Estimates, from a fitted model

Columns: ML-estimated bulk modulus [GPa]; ML-estimated volume per atom [Å³ per atom]
Ti-Ir compound TiIr<sub>2</sub> (No. 139): 270, 14.67
Tm-Ni-In compound Tm<sub>2</sub>NiIn<sub>8</sub>: 69, 22.5
Pb-Ni compound Pb<sub>0.6</sub>Ni<sub>1.4</sub>: 120, 14.60
TbPO<sub>3</sub>: 110, 13.17
thallium cadmium manganese oxide Tl<sub>1.81</sub>Cd<sub>0.19</sub>Mn<sub>2</sub>O<sub>7</sub>: 200, 11.24
Rb<sub>2</sub>Ho<sub>4</sub>H<sub>4</sub>O<sub>9</sub>: 80, 12.86
NaCo2F7: 43, 12.28
CaRu<sub>2</sub>TeO<sub>8</sub>: 150, 11.60
H<sub>9</sub>C<sub>6</sub>O<sub>10</sub>: 9, 9.93
AlSb<sub>0.04</sub>As<sub>0.96</sub>: 74, 23.0
cobalt aluminum silicide Co<sub>2</sub>AlSi: 200, 11.12
niobium tungsten boride Nb<sub>0.43</sub>W<sub>0.57</sub>B: 320, 10.61
Sm-Ga compound SmGa: 63, 25.2
ruthenium tin carbide Ru<sub>2</sub>SnC: 190, 13.59
aluminum phosphide Al<sub>3</sub>P<sub>2</sub>: 77, 19.57
SrPrCoS4: 61, 22.6
copper platinum oxide CuPtO<sub>3</sub>: 140, 11.00
Tm<sub>3</sub>V<sub>2</sub>P<sub>5</sub>O<sub>22</sub>: 80, 12.45
Sn(Mo3O4)2: 150, 12.34
Sb<sub>0.72</sub>Re<sub>0.28</sub>O<sub>2</sub>: 47, 14.57
Hf<sub>2</sub>AsC: 190, 15.74
lanthanum tantalum oxide La<sub>3</sub>TaO<sub>7</sub>: 120, 14.93
Nb-Ga compound NbGa<sub>2</sub>: 130, 16.36
manganese silver sulfide Mn<sub>3</sub>AgS: 80, 15.82